Estimates, from a fitted model

ML-estimated direct energy gap [eV]:
AgScSe2: 1.8
MgY2HfO6: 6.5
INdO: 4.5
Cd3Cl2Te2: 3.0
Cs2Eu3Ge2S9Zn: 2.2
Ir0.6365Rh0.0335S2: 1.3
Sn4SeO3: 1.8
C4Ga4Si: 2.6
CuGaSe5Zn3: 2.0
Mo0.97La0.03S2: 1.7
SrLu0.1Er0.9CuSe3: 2.3
calcium dodecaboride: 1.3
CaCuO3Tm: 4.1
Zn0.05Cd0.95O: 2.1
Sn0.8Al0.2S: 1.8
Nd3O3Sb: 1.2
Al2GaHoN4: 4.4
CoGe3P3: 1.0
AgBiCl4: 3.6
Mn3O5Sr3: 2.1
Cu3OS4: 1.3
Si0.046Ge0.945Sn0.0045Tl0.0045: 0.8
Sn0.92Cs0.08S: 1.4
Br11Ir3Pd: 1.3
PbRb2S4Zr (space group #15): 2.4
RhSbTi: 2.3
F4SeW: 3.6
Gd3O6Sc: 5.8
Ba3K2Sn2S8 (space group I-43d): 3.3
B0.98Au0.02 (space group Fd-3m): 1.5
Li2Se4SiZn: 3.7
Al1.81Fe0.19O3: 4.2